Surrogate-model predictions

crystal, case, method, binding energy of the complex formed via La_Ga(0) + Ta_Ga(0) → La_Ga–Ta_Ga(0) [eV]
zinc-blende GaAs, one La atom in place of a host Ga atom adjacent to one Ta atom in place of a host Ga atom, estimated HSE06, 0.14